ML estimates for known or invented materials (not first-principles results).

## AlAgSc2 (space group Fm-3m, cubic), (110) facet
ML-DFT-r2SCAN results
workfunction: 3.88 eV